Estimated by a model fitted to DFT

ZnO(10-10) deposited on AlSb(110)
functional: estimated r2SCAN+rVV10
separation work: 1 J/m2

Cmcm ZrSi2(010) on Pm-3n V3Sn(100)
functional: estimated r2SCAN+rVV10
separation work: 4.01 J/m2

NiMnSb(110) deposited on V3B2(110)
functional: estimated r2SCAN+rVV10
separation work: 3.93 J/m2

K(111) deposited on In(101)
functional: estimated r2SCAN+rVV10
separation work: 0.75 J/m2

FePd(001) deposited on GaAs(100)
functional: estimated r2SCAN+rVV10
remark: this method failed a lab check: work of separation
separation work: 3.01 J/m2

Pd(111)/PtSi(011) (MnP structure)
functional: estimated r2SCAN+rVV10
remark: this method has passed no lab check, and failed one on pairs that react
ideal work of separation (W_sep): 3.69 J/m2

Pm-3m LaSn3(100) on C2/m CoGe(100)
functional: estimated r2SCAN+rVV10
separation work: 2.04 J/m2

ZnAs(100) deposited on RbSmO2(10-14)
functional: estimated r2SCAN+rVV10
separation work: 0.73 J/m2

Os(0001)/B-terminated ReB2(0001) (rhenium diboride structure)
functional: estimated r2SCAN+rVV10
remark: this method has passed no lab check, and failed one on pairs that react
ideal work of separation (W_sep): 4.64 J/m2

MgTe(10-10) deposited on ZnSb(001)
functional: estimated r2SCAN+rVV10
separation work: 0.28 J/m2

Fm-3m ZrC(100) on P-62m SrP(10-10)
functional: estimated r2SCAN+rVV10
remark: this method failed a lab check: work of separation
separation work: 1.24 J/m2

Mo3Si(100) deposited on bcc W(110)
functional: estimated r2SCAN+rVV10
separation work: 4.91 J/m2